ML-DFT-HSE06 predicts that Zn2GeTe4 (No. 111) has a predicted band gap of 0.4 eV.
ML-r²SCAN with HSE06's shift gives amorphous Bi65La19C16 oxide (remark: a learned potential made the glass; this method failed a lab check) a predicted band gap energy by the Tauc method of 3.3 eV.
ML-r²SCAN+rVV10 with HSE06 band edges gives BaO(100) [Fm-3m] deposited on Bi2MoO6(100) [Pca2_1], lattice match 2 a barrier height for holes going from the film to the substrate of 1.0 eV.
ML-RPBE predicts that the (11-20) face of CaAu3Ga2 (No. 191) has a DFT-RPBE CH3 adsorption energy of 0.8 eV.
ML-DFT-r2SCAN predicts that As in Pd at 500 K has a GB segregation free energy of -0.7 eV.
ML-DFT-r2SCAN gives AlTc on amorphous ZrO2 (remark: a learned potential made the glass) a rigid work of separation of 2.4 J/m².
ML-r²SCAN+rVV10 gives In4SnTe7 (No. 31) a B_0 of 16 GPa.
ML-DFT-HSE06 predicts that the (001) face of K2PdS2 (No. 71) (from the bulk band edges) has a valence band maximum below the vacuum level of 2.8 eV.
ML-DFT-r2SCAN predicts that Cu4As3Pd6Se11 (P3m1) has a B_0 of 85 GPa.
ML-r²SCAN+rVV10 with HSE06 band edges predicts that a V(110) contact to 1L-Sb2Te3 (remark: this method failed a lab check) has a barrier height Φ_Bn of -0.2 eV.
ML-DFT-r2SCAN predicts that the (001) face of La4MgO7 (No. 12) (from the bulk band edges) has a valence band maximum below the vacuum level of 5.4 eV.
ML-r²SCAN+rVV10 predicts that Fm-3m Pd(100) on C2/m AlNbO4(110) (remark: this method failed a lab check) has an ideal work of separation (W_sep) of 1.2 J/m².